Formula; Space group; Theory; Remark; κph,min [W/mK]
monoclinic CoSc2Si2; C2/m; ML-DFT (r2SCAN); probably metallic, and in good metals electrons carry most of the heat; 1.44
rhombohedral As6FeNb3O24; R3; ML-r²SCAN+U; -; 1.01
orthorhombic CoIrTaTi; Pmmm; ML-DFT (r2SCAN); probably metallic, and in good metals electrons carry most of the heat; 0.93
monoclinic B12CoH8N4; C2/c; ML-r²SCAN+rVV10; -; 1.52
tetragonal CeNPt3; P4mm; ML-DFT (r2SCAN); probably metallic, and in good metals electrons carry most of the heat; 0.713
Ca2PtIn8; P4/mmm; ML-DFT (r2SCAN); probably metallic, and in good metals electrons carry most of the heat; 0.481
Y2Pt; Pnma; ML-DFT (r2SCAN); probably metallic, and in good metals electrons carry most of the heat; 0.458
Pd2Pt2SeO3; P-4m2; ML-DFT (r2SCAN); probably metallic, and in good metals electrons carry most of the heat; 0.677
tetragonal H4Pd; I4/mmm; ML-DFT (r2SCAN); probably metallic, and in good metals electrons carry most of the heat; 1.14
tetragonal CuNi2Pt; P4/mmm; ML-DFT (r2SCAN); probably metallic, and in good metals electrons carry most of the heat; 1.06
triclinic Bi2CrO6Rb; P1; ML-r²SCAN+U; -; 0.562
tetragonal Ba4Cr6In3O16Pd; I4/mmm; ML-r²SCAN+U; -; 1.20
H40C29N6O4; P1; ML-r²SCAN+rVV10; -; 1.03
trigonal MnMo6; P312; ML-DFT (r2SCAN); probably metallic, and in good metals electrons carry most of the heat; 1.17
rhombohedral Au3GaSc4; R-3m; ML-DFT (r2SCAN); probably metallic, and in good metals electrons carry most of the heat; 0.630
hexagonal AgAlCa8NiSc4; P-6; ML-DFT (r2SCAN); probably metallic, and in good metals electrons carry most of the heat; 0.532